A fitted model's guesses for materials that may not exist (not simulated directly).

Compound & Space group & Case & Theory & Remark & Result \\
\hline
F-43m SiC(110) on Ia-3 Sc2Se3(110) & - & - & ML-r2SCAN+rVV10 & this method failed a lab check & ideal work of separation (W_sep) 1.12 J/m2 \\
amorphous Te-Ge-Se-As (31 at.% Ge, 24 at.% Se and 8 at.% As, balance Te) & - & - & ML-HSE06 & a learned potential made the glass & estimated band gap Eg excluding band-tail states 1.50 eV \\
Pt2Fe2H & P4/mmm & - & ML-r2SCAN & - & compression modulus 206 GPa \\
Cu9Te8SeCl8F2 & Pmmm & (111) surface & ML-r2SCAN & - & work function 5.48 eV \\